Surrogate-model predictions

Compound & Method & Remark & Work of separation [J/m²] \\
\hline
NiB(110)/Zr$_3$Te(100) stack & ML-estimated r²SCAN+rVV10 & - & 3.83 \\
I41/amd Sn(101) on F-43m TiCoSb(110) & ML-estimated r²SCAN+rVV10 & this method failed a lab check: work of separation & 1.79 \\
Zr$_2$Se(010)/LaVO$_4$(010) stack & ML-estimated r²SCAN+rVV10 & this method failed a lab check: work of separation & 1.48 \\
GaPO$_4$(0001)/Na$_3$P(10$\bar{1}$0) stack & ML-estimated r²SCAN+rVV10 & - & 2.65 \\
MgBe$_2$N$_2$(0001)/CaNb$_2$O$_4$(010) stack & ML-estimated r²SCAN+rVV10 & - & 0.62 \\
Mo(100)/RbO(001) stack & ML-estimated r²SCAN+rVV10 & this method failed a lab check: work of separation & 0.32 \\
Nb$_3$Au(100)/PbTe(100) stack & ML-estimated r²SCAN+rVV10 & this method failed a lab check: work of separation & 1.94 \\
Fm-3m HfC(100) on R-3m HgIn(01-12) & ML-estimated r²SCAN+rVV10 & - & 1.3 \\